Estimates for ideal, clean interfaces

ML-r2SCAN+rVV10 gives ZnGeP2 (100) with a perovskite CaSnO3 (010) overlayer an ideal work of separation (W_sep) of 1.41 J m-2.